Estimated by a model fitted to DFT

{"formula": "tetragonal FeNi(100) with a C40 TaGe2(10-11) overlayer", "xc": "ML-r2SCAN+rVV10", "W_sep [J/m2]": 3.6}
{"formula": "tetragonal CuMnAs(100) with a tetragonal CuAu(101) overlayer", "xc": "ML-r2SCAN+rVV10", "W_sep [J/m2]": 2.3}
{"formula": "orthorhombic ScGe2(010) with a cubic HfRu(111) overlayer", "xc": "ML-r2SCAN+rVV10", "W_sep [J/m2]": 4.2}
{"formula": "cubic CoSi2(110) with a CsCl-type NdCd(110) overlayer", "xc": "ML-r2SCAN+rVV10", "W_sep [J/m2]": 3.1}
{"formula": "fluorite CaF2(111) with a tetragonal Ta2Si(112) overlayer", "xc": "ML-r2SCAN+rVV10", "remark": "this method failed a lab check: work of separation", "W_sep [J/m2]": 0.8}
{"formula": "rhombohedral NaLuS2(10-14) with a trigonal SrZn2P2(10-11) overlayer", "xc": "ML-r2SCAN+rVV10", "W_sep [J/m2]": 0.9}
{"formula": "Ru(0001) on LiYF4(101)", "xc": "ML-r2SCAN+rVV10", "remark": "this method failed a lab check: a work of adhesion's change between two substrates", "W_sep [J/m2]": 0.6}
{"formula": "fcc Rh(100) with a B20 PdGa(100) overlayer", "xc": "ML-r2SCAN+rVV10", "W_sep [J/m2]": 3.7}
{"formula": "cubic GaP(111)A with a cubic CeO2(111) overlayer", "xc": "ML-r2SCAN+rVV10", "W_sep [J/m2]": 1.4}
{"formula": "orthorhombic ScGe2(021) with an orthorhombic PtGe2(110) overlayer", "xc": "ML-r2SCAN+rVV10", "W_sep [J/m2]": 1.8}
{"formula": "orthorhombic Ru5Si3(010) with a rutile IrO2(110) overlayer", "xc": "ML-r2SCAN+rVV10", "W_sep [J/m2]": 3.2}
{"formula": "Ama2 Sr2GeSe4(010) on R-3m RbTmO2(10-14)", "xc": "ML-r2SCAN+rVV10", "W_sep [J/m2]": 0.6}
{"formula": "cubic KBr(100) with a bcc Nb(110) overlayer", "xc": "ML-r2SCAN+rVV10", "remark": "this method failed a lab check: work of separation", "W_sep [J/m2]": 0.4}
{"formula": "Pna21 MgSiN2(100) on I-42d CuAlS2(101)", "xc": "ML-r2SCAN+rVV10", "W_sep [J/m2]": 1.5}
{"formula": "Pm-3m NdZn(110) on Fm-3m Pd(111)", "xc": "ML-r2SCAN+rVV10", "W_sep [J/m2]": 3.8}
{"formula": "Ca(111) on LaPO4(010)", "xc": "ML-r2SCAN+rVV10", "remark": "this method failed a lab check: a work of adhesion's change between two substrates", "W_sep [J/m2]": 0.8}